- Al₄BaV (F4̄3m): ML-r2SCAN reflectance (λ = 550 nm) 56 %
- Ba₂Ca₆Ni₃Se (P6̄2m): ML-r2SCAN volume-normalized absorption cross section of a small nanosphere in water (400–700 nm) 29 μm²/μm³
- Ag₃As₂Si₂ (C2/m): ML-r2SCAN+rVV10 energy of formation including the spin-orbit interaction 0.1 eV atom⁻¹
- GaIn₁₂Pd₂Zr₁₅ (I4̄): ML-r2SCAN Young's modulus (Y) 123 GPa
- As₂Ga₂Pu (R3̄m): ML-r2SCAN vibrational Helmholtz free energy at 1000 K -449 meV per atom
- BiC₂GeLa₄ (P6̄m2): ML-r2SCAN elastic modulus c12 48 GPa
- Bi₃Se₂Sn₃Te₂Y₆ (C2/m): ML-r2SCAN+rVV10 unscreened free-carrier plasma energy ħω_p 2.6 eV
- F₆IrK₃ (P2₁/c): ML-r2SCAN+SOC spin splitting of the conduction band 0 meV
- orthorhombic TiSi(001)/orthorhombic KAuO₂(010) interface: ML-r2SCAN+rVV10 with HSE06 band edges (remark: this method failed a lab check) p-type Schottky barrier 1.9 eV
- Al₄In₆N₁₁Sc (Aem2): ML-r2SCAN k²_max (thickness-shear mode) 5 %
- CaCuGaHf₂Zr (R3m): ML-r2SCAN ε2 at 0.5 eV excluding the intraband (Drude) term 42
- Ge₆Mo₆Nb (P2/m): ML-r2SCAN unscreened free-carrier plasma energy ħω_p 2.9 eV
- AgNbTe₄ (P6̄m2): ML-r2SCAN+rVV10 r.m.s. Fermi speed 3.2 ×10⁵ m/s
- BiWO4 (Pnc2): ML-r2SCAN+U and HSE06 energy harvesting figure of merit in the optimum orientation 20.6 GPa
- Sr2Pd4Ni3Al (P-4m2): ML-r2SCAN ε2 at 1.5 eV excluding the intraband (Drude) term 24
- AuNa (Fm3̄m): ML-r2SCAN integrated IR intensity (strongest peak) 153 km/mol
- AlAu₆Mn (C2/m): ML-r2SCAN energy of formation including the spin-orbit interaction -0.2 eV atom⁻¹
- Tl(SeO3)Cl (Pnma), (001) surface: ML-r2SCAN direction-averaged surface stress (tensile positive) 0.2 N/m
- Sr2CaSbN (P21/m): ML-r2SCAN+rVV10 width of the widest forbidden frequency range between phonon bands 30 cm-1
- O₈Sr₆Ti (Fm3̄m): ML-r2SCAN zero-point energy correction 49 meV per atom
- Ga₂MgS₆Zr (P1̄): ML-r2SCAN+rVV10 crystal density 3.5 g/cm^3
- Ge2TeSe6 (C2/m), at 300 K: ML-r2SCAN+rVV10 phonon frequency at which cumulative κ_lat reaches 50% of the total 37 cm-1
- Zr3Ti2Pb3 (P63/mcm): ML-r2SCAN elastic modulus c11 182 GPa
- GaN₃Zr₄ (P6₃/mmc): ML-r2SCAN r.m.s. Fermi speed 4.5 ×10⁵ m/s